Rough figures, taken from calculations and perturbed at random

Within approximate HSE06, a complex of Al substituting for Hf and Mg at a Hf site in monoclinic HfO2 (remark: the host may rearrange around Al_Hf–Mg_Hf(0); the host may rearrange around Al_Hf–Mg_Hf(-1)) is found to have a CBM-referenced depth of ε(0/-1) of 4.54 eV.

The Cd_Ga-S_N pair in hexagonal GaN was studied in approximate HSE06, where its binding energy of the pair in charge state 0 equals 0.01 eV.

A Mn_Al substitution in wurtzite AlN [P63mc] was studied in approximate HSE06, where its 0/-1 level, VBM-referenced equals 2.2 eV.